Estimates, from a fitted model

Columns: ML-estimated formation enthalpy [eV per atom]; ML-estimated thermal conductivity λ [W/(m K)]; ML-estimated average atomic volume [Å³]; ML-estimated bulk modulus [GPa]; ML-estimated highest optical phonon frequency [cm⁻¹]
Mn₂.₂₅Ca₀.₇₅N₁.₉₅: -0.69 7.7 12.1 114 629
I₂O₇: -0.14 5.6 14.4 28.2 910
HCl₀.₈I₀.₂: -0.46 1.22 22 6.0 2246
RbSe: -1.09 0.84 40 16.3 221
Mn3Pd2O8: -1.45 7.6 10.7 146 688
Ta₃As₂HgP: -0.51 5.4 18.2 137 398
Y₃TaBr₉Cl₅: -1.96 0.72 31 15.6 319
CaSi₅ (P6/mmm): -0.18 14.8 19.0 81 466
CaEuGe: -0.78 1.70 30 38.4 193
FeSi₂Ag₂SnSe₈: -0.44 0.56 25 36.8 449
silver arsenide: 0.03 20.9 17.7 86 164
LaO₂: -3.27 6.0 15.0 146 689
Ta₀.₀₅P₁.₉₅Se₅: -0.09 1.89 28 13.1 476
BO: -2.08 64 11.3 43.1 1528
KCoF4: -2.52 2.72 14.2 44.6 572
P₂N (P3̄1m): -0.02 24.9 15.3 46.4 864
sodium hexafluorostannate: -2.92 3.46 14.2 31.3 604
Zr₃Cu: -0.14 12.7 20 101 225
NaMg: 0.02 62 30 15.4 226
K2LiIO: -1.62 0.97 25 24.1 437
Sr₂Ga: -0.34 0.99 38 23.9 143
Mo₀.₇Pt₁.₃ (Pmma): -0.30 38.0 14.9 286 201
PO: -1.60 7.7 16.6 12.5 1018
KBiF4: -2.63 1.03 16.1 42.3 401